Surrogate-model predictions

{"formula": "zinc-blende CdTe", "case": "nearest-neighbor pair of a F atom occupying a Te site and As at a Te site", "xc": "ML-HSE06", "remark": "shallow levels aren't counted", "energy of the +2/0 transition above the valence band top [eV]": 0.07}
{"formula": "bixbyite In2O3", "case": "single Ga atom replacing In adjacent to substitutional Cd on the In site", "xc": "ML-HSE06", "binding energy of the -1 complex [eV]": 0.05}
{"formula": "CaF2", "sg": "Fm-3m", "case": "substitutional Sn on the Ca site adjacent to an extra F atom between lattice sites", "xc": "ML-estimated HSE06", "binding energy (Fermi level at mid-gap) [eV]": 1.33}
{"formula": "CoSi2", "sg": "Fm-3m", "case": "He interstitial, fluorite-type", "xc": "ML-r2SCAN", "diffusion barrier [eV]": 0.34}